Learned estimates of DFT results for possibly hypothetical materials (not first-principles results)

Calculations on Li4MgMnV4O14 [P-421m] with ML-r2SCAN+U (remark: without LO-TO splitting) yield a top zone-centre optical mode of 970 1/cm.

Calculations on KPoRbSe4 [P2_1, monoclinic] with ML-r2SCAN+rVV10 (remark: without LO-TO splitting) yield a top zone-centre optical mode of 239 1/cm.

With ML-r2SCAN+rVV10, we obtain for Ga2S2Se [Cc, monoclinic] (remark: without LO-TO splitting) a top zone-centre optical mode of 389 1/cm.

With ML-r2SCAN+rVV10, we obtain for Bi2EuMg2 [P-3m1, trigonal] (remark: without LO-TO splitting) a top zone-centre optical mode of 223 1/cm.